According to an ML model of a dielectric-dependent hybrid + spin-orbit coupling, the interface of Pb0.5Ca0.5HfO3 with LaScO3 on La0.5Y0.5ScO3(001) (remark: this method failed a lab check) has a valence-band offset (Ca0.5Pb0.5HfO3 minus LaScO3) of 1.06 eV.
At the ML model of a dielectric-dependent hybrid + spin-orbit coupling level, the interface of β-Al0.75In0.5Ga0.75O3 with β-Ga1.5Al0.5O3 on β-In0.25Ga1.75O3(010) (remark: this method failed a lab check) shows a valence-band offset (β-Al0.75In0.5Ga0.75O3 minus β-Al0.5Ga1.5O3) of -0.07 eV.
According to an ML model of a dielectric-dependent hybrid + spin-orbit coupling, β-Al1.5In0.5O3/β-Al1.5Ga0.5O3 on β-Ga2O3(010) (remark: this method failed a lab check) has a valence-band offset (β-Al1.5In0.5O3 minus β-Al1.5Ga0.5O3) of -0.12 eV.
According to an ML model of a dielectric-dependent hybrid + spin-orbit coupling, the interface of Y0.5La0.5InO3 with LaSc0.5Al0.5O3 on LSAT(001) (remark: this method failed a lab check) has a valence-band offset (La0.5Y0.5InO3 minus LaAl0.5Sc0.5O3) of 0.33 eV.
According to an ML model of a dielectric-dependent hybrid + spin-orbit coupling, SrSn0.25Ti0.75O3/PbSnO3 on KTaO3(001) (remark: this method failed a lab check) has a valence-band offset (SrSn0.25Ti0.75O3 minus PbSnO3) of -0.51 eV.
According to an ML model of a dielectric-dependent hybrid + spin-orbit coupling, the interface of SrHf0.75Zr0.25O3 with PbTi0.75Hf0.25O3 on LaSc0.25In0.75O3(001) (remark: this method failed a lab check) has a valence-band offset (SrZr0.25Hf0.75O3 minus PbHf0.25Ti0.75O3) of -1.39 eV.
At the ML model of a dielectric-dependent hybrid + spin-orbit coupling level, the interface of β-Al0.5In0.25Ga1.25O3 with β-Ga0.5Al1.5O3 on β-AlGaO3(−201) (remark: this method failed a lab check) shows a valence-band offset (β-Al0.5In0.25Ga1.25O3 minus β-Al1.5Ga0.5O3) of 0.63 eV.
According to an ML model of a dielectric-dependent hybrid + spin-orbit coupling, the interface of La0.5Bi0.5Ga0.5In0.5O3 with AgTaO3 on Sr0.5Pb0.5SnO3(001) (remark: this method failed a lab check) has a valence-band offset (La0.5Bi0.5Ga0.5In0.5O3 minus AgTaO3) of -0.01 eV.
At the ML model of a dielectric-dependent hybrid + spin-orbit coupling level, LaYO3/LaAl0.25Sc0.75O3 on LaYO3(001) (remark: this method failed a lab check) shows a valence-band offset (LaYO3 minus LaAl0.25Sc0.75O3) of -0.19 eV.
At the ML model of a dielectric-dependent hybrid + spin-orbit coupling level, the interface of Sr0.5Pb0.5Ti0.75Ge0.25O3 with LaAlO3 on SrHf0.5Ti0.5O3(001) (remark: this method failed a lab check) shows a valence-band offset (Sr0.5Pb0.5Ti0.75Ge0.25O3 minus LaAlO3) of 0.83 eV.
At the ML model of a dielectric-dependent hybrid + spin-orbit coupling level, the interface of BaGe0.75Zr0.25O3 with Pb0.5Ba0.5HfO3 on BiAl0.25Sc0.75O3(001) (remark: this method failed a lab check) shows a valence-band offset (BaZr0.25Ge0.75O3 minus Ba0.5Pb0.5HfO3) of -0.75 eV.
According to an ML model of a dielectric-dependent hybrid + spin-orbit coupling, the interface of BiGaO3 with Na0.5K0.5TaO3 on AgNbO3(001) (remark: this method failed a lab check) has a valence-band offset (BiGaO3 minus K0.5Na0.5TaO3) of 1.00 eV.
At the ML model of a dielectric-dependent hybrid + spin-orbit coupling level, the interface of β-AlGaO3 with β-Ga1.25Al0.75O3 on β-AlIn0.5Ga0.5O3(−201) (remark: this method failed a lab check) shows a valence-band offset (β-AlGaO3 minus β-Al0.75Ga1.25O3) of -0.07 eV.
At the ML model of a dielectric-dependent hybrid + spin-orbit coupling level, the interface of β-Ga1.5In0.5O3 with β-AlGa0.75In0.25O3 on β-Al0.75Ga1.25O3(010) (remark: this method failed a lab check) shows a valence-band offset (β-In0.5Ga1.5O3 minus β-AlIn0.25Ga0.75O3) of 0.16 eV.
According to an ML model of a dielectric-dependent hybrid + spin-orbit coupling, the interface of LaSc0.25Al0.75O3 with SrTi0.25Zr0.75O3 on GdScO3(001) (remark: this method failed a lab check) has a valence-band offset (LaAl0.75Sc0.25O3 minus SrZr0.75Ti0.25O3) of 0.32 eV.
At the ML model of a dielectric-dependent hybrid + spin-orbit coupling level, the interface of β-Ga1.75Al0.25O3 with β-Ga2O3 on β-Al1.25Ga0.75O3(001) (remark: this method failed a lab check) shows a valence-band offset (β-Al0.25Ga1.75O3 minus β-Ga2O3) of -0.01 eV.
At the ML model of a dielectric-dependent hybrid + spin-orbit coupling level, the interface of β-Ga1.75Al0.25O3 with β-Al1.25In0.25Ga0.5O3 on β-Al2S3(−201) (remark: this method failed a lab check) shows a valence-band offset (β-Al0.25Ga1.75O3 minus β-Al1.25In0.25Ga0.5O3) of 0.05 eV.
At the ML model of a dielectric-dependent hybrid + spin-orbit coupling level, the interface of β-In0.5Al0.5GaO3 with β-AlGaO3 on β-Ga2O3(−201) (remark: this method failed a lab check) shows a valence-band offset (β-Al0.5In0.5GaO3 minus β-AlGaO3) of 0.58 eV.
At the ML model of a dielectric-dependent hybrid + spin-orbit coupling level, the interface of β-AlGaO3 with β-Ga0.5Al1.5O3 on β-Al0.5Ga1.5O3(010) (remark: this method failed a lab check) shows a valence-band offset (β-AlGaO3 minus β-Al1.5Ga0.5O3) of 0.13 eV.
At the ML model of a dielectric-dependent hybrid + spin-orbit coupling level, β-Al0.5In0.25Ga1.25O3/β-Al1.5In0.25Ga0.25O3 on β-Al0.5In0.25Ga1.25O3(−201) (remark: this method failed a lab check) shows a valence-band offset (β-Al0.5In0.25Ga1.25O3 minus β-Al1.5In0.25Ga0.25O3) of 0.36 eV.
According to an ML model of a dielectric-dependent hybrid + spin-orbit coupling, the interface of β-AlGa0.5In0.5O3 with β-Al1.25In0.25Ga0.5O3 on β-Al0.25In0.25Ga1.5O3(010) (remark: this method failed a lab check) has a valence-band offset (β-AlIn0.5Ga0.5O3 minus β-Al1.25In0.25Ga0.5O3) of 0.07 eV.
According to an ML model of a dielectric-dependent hybrid + spin-orbit coupling, the interface of β-Ga0.5Al1.5O3 with β-Ga1.75In0.25O3 on β-Ga2O3(001) (remark: this method failed a lab check) has a valence-band offset (β-Al1.5Ga0.5O3 minus β-In0.25Ga1.75O3) of -0.28 eV.
According to an ML model of a dielectric-dependent hybrid + spin-orbit coupling, the interface of PbHfO3 with PbTi0.25Zr0.75O3 on K0.5Ag0.5NbO3(001) (remark: this method failed a lab check) has a valence-band offset (PbHfO3 minus PbZr0.75Ti0.25O3) of -0.13 eV.
At the ML model of a dielectric-dependent hybrid + spin-orbit coupling level, the interface of LaLuO3 with SrTiO3 on BaSnO3(001) (remark: this method failed a lab check) shows a valence-band offset (LaLuO3 minus SrTiO3) of -0.10 eV.